# Neural-network predictions for real and hypothetical materials (not calculations)

## 6H-SiC (0001)/V3Ir interface
ML-r²SCAN with HSE06 band edges results
remark: this method failed a lab check
φBn: 0.91 eV

## 6H-SiC (000-1)/Pt2Sn3 interface
ML-r²SCAN with HSE06 band edges results
remark: this method failed a lab check
φBn: 1.05 eV

## zinc telluride (001)/Ta5As4 interface
ML-r²SCAN with HSE06 band edges results
remark: this method failed a lab check
φBn: 1.30 eV

## diamond (001)/osmium diboride interface
ML-r²SCAN with HSE06 band edges results
remark: this method failed a lab check
φBn: 4.66 eV

## CoSn2 on ZnS(110)
ML-r²SCAN with HSE06 band edges results
remark: this method failed a lab check
φBn: 1.54 eV

## zinc oxide (0001)/AuSn interface
ML-r²SCAN with HSE06 band edges results
remark: this method failed a lab check
φBn: -0.15 eV

## germanium (110)/tantalum disilicide interface
ML-r²SCAN with HSE06 band edges results
remark: this method failed a lab check
φBn: 0.54 eV

## AlGaN2 (0001)/Sc3CoC4 interface
ML-r²SCAN with HSE06 band edges results
remark: this method failed a lab check
φBn: 0.95 eV

## SiGe (110)/ZrZn interface
ML-r²SCAN with HSE06 band edges results
remark: this method failed a lab check
φBn: 0.53 eV

## α-Ga2O3 (0001)/LaPb3 interface
ML-r²SCAN with HSE06 band edges results
remark: this method failed a lab check
φBn: 0.52 eV

## ZrGa on Ge(111)
ML-r²SCAN with HSE06 band edges results
remark: this method failed a lab check
φBn: 0.50 eV

## aluminum antimonide (110)/scandium monogermanide interface
ML-r²SCAN with HSE06 band edges results
remark: this method failed a lab check
φBn: 0.77 eV

## zinc telluride (110)/Ir2Si interface
ML-r²SCAN with HSE06 band edges results
remark: this method failed a lab check
φBn: 1.11 eV

## InGaP2 (110)/Gd3Si5 interface
ML-r²SCAN with HSE06 band edges results
remark: this method failed a lab check; 4f levels left out
φBn: 0.71 eV

## HfNi2Ga on O-terminated diamond(001)
ML-r²SCAN with HSE06 band edges results
remark: this method failed a lab check
φBn: 3.11 eV

## LaOs2 on GaN(10-10)
ML-r²SCAN with HSE06 band edges results
remark: this method failed a lab check
φBn: 1.12 eV

## WP2 on Ge(001)
ML-r²SCAN with HSE06 band edges results
remark: this method failed a lab check
φBn: 0.56 eV

## 6H-SiC (0001)/lanthanum dihydride interface
ML-r²SCAN with HSE06 band edges results
remark: this method failed a lab check
φBn: 0.64 eV

## diamond (110)/yttrium dicarbide interface
ML-r²SCAN with HSE06 band edges results
remark: this method failed a lab check
φBn: 4.22 eV

## aluminum nitride (0001)/titanium disilicide interface
ML-r²SCAN with HSE06 band edges results
remark: this method failed a lab check
φBn: 2.68 eV

## 4H-SiC (000-1)/ScPd2Ga interface
ML-r²SCAN with HSE06 band edges results
remark: this method failed a lab check
φBn: 1.49 eV

## YCo2 on Cd2SeTe(001)
ML-r²SCAN with HSE06 band edges results
remark: this method failed a lab check
φBn: -0.29 eV

## germanium (001)/dihafnium silicide interface
ML-r²SCAN with HSE06 band edges results
remark: this method failed a lab check
φBn: 0.49 eV

## c-BN (110)/BaGe6 interface
ML-r²SCAN with HSE06 band edges results
remark: this method failed a lab check
φBn: 1.85 eV